Values estimated by a neural network (not first-principles results).

Be4MgTe5 [I-4] (temperature: 300) was studied in ML-r2SCAN+rVV10, where its mean κ_lat at 300 K with no phonon–isotope scattering (r2SCAN phonon BTE) equals 28.6 W/(m K).
Within ML-DFT-r2SCAN, MgBr2·6H2O [C2/m] is found to have a mean κ_lat at 300 K with no phonon–isotope scattering (r2SCAN phonon BTE) of 1.79 W/(m K).
Within ML-DFT-r2SCAN, Ge3BAs5 [C2/m] (temperature: 300) is found to have a mean κ_lat at 300 K with no phonon–isotope scattering (r2SCAN phonon BTE) of 13.3 W/(m K).
Gd3ONS2 [C2/m] (at 300 K) was studied in ML-DFT-r2SCAN, where its kL (no isotope scattering) equals 6.2 W/(m K).
Within ML-DFT-r2SCAN, ScLaCaSrO5 [P-1] is found to have a mean κ_lat at 300 K with no phonon–isotope scattering (r2SCAN phonon BTE) of 2.46 W/(m K).
ZnMg2Te2Se [Cmc2_1] (at T = 300 K) was studied in ML-r2SCAN+rVV10, where its kL (no isotope scattering) equals 8.3 W/(m K).
Within ML-DFT-r2SCAN, Sr2Si9S20 [I-42m] (temperature: 300) is found to have a mean κ_lat at 300 K with no phonon–isotope scattering (r2SCAN phonon BTE) of 0.50 W/(m K).
Y3In2Ga3O12 [Ia-3d] (at 300 K) was studied in ML-DFT-r2SCAN, where its kL (no isotope scattering) equals 5.9 W/(m K).